glassy LaSiAlOx (La:Si:Al = 42:30:28) | ML-r2SCAN meta-GGA (remark: a learned potential made the glass) | formation energy per atom: -3.36 eV atom⁻¹